# A fitted model's guesses for materials that may not exist (not calculations)

crystal & space group & functional & remark & result \\
\hline
(11-21) ordered TiGe$_{0.5}$Si$_{1.5}$ surface & P-62m, hexagonal & ML-DFT-r2SCAN & - & surface formation energy 1.4 J/m² \\
amorphous aluminum calcium oxynitride (Al$_{0.89}$Ca$_{0.11}$O$_{0.847}$N$_{0.399}$) & - & ML-r²SCAN+rVV10 & a learned potential made the glass & volumetric mass density 3.0 g/cc \\